These calculated values have been blurred a little, so none is exact

We ran approximate HSE06 on a F atom occupying an O site next to F on the O site in monoclinic ZrO2 and found that its binding energy (positive if they attract) (between neutral defects) is -0.67 eV. When a complex of a V_W vacancy and a W vacancy in 2H-WS2 is calculated with approximate HSE06, the binding energy (positive if they attract) (between neutral defects) is 2.01 eV.